ML-r2SCAN shifted to the HSE06 gap predicts that Cs2W2O7 in Cmce has a 589 nm birefringence of 0.064. ML-r2SCAN predicts that CaWPt2Zn2 in P-3m1 has an interband imaginary permittivity ε″ at 1.25 eV of 19.7. ML-r2SCAN+rVV10 gives RbNpS2 in R-3m an electron effective mass along c of 0.81 m0. ML-r2SCAN predicts that CuPt8 in I4/mmm has a percentage of solar radiation absorbed by an opaque slab of 21.1 %. ML-r2SCAN predicts that Ti4Rh2Au in R-3m has an interband imaginary permittivity ε″ at 2 eV of 18.0. ML-r2SCAN predicts that La3Al4Fe2Rh6 in P4/nmm has a ΘD of 298 K. ML-r2SCAN+U gives Na3Mn2WO6 in C2/m a F_vib(1000 K) of -250 meV per atom. ML-r2SCAN+rVV10 predicts that C6H4AgAsO2 in P1 has an elastic constant C33 of 32 GPa.